DyPtSi (space group Pnma) / ML-r2SCAN / rigidity modulus: 70 GPa
TeO3 (space group R-3c) / ML-r2SCAN+rVV10 / rigidity modulus: 117 GPa
MgMo2C3 (space group P63mc) / ML-r2SCAN / rigidity modulus: 135 GPa
Y16InGa3N20 (space group Cmc21) / ML-r2SCAN / rigidity modulus: 97 GPa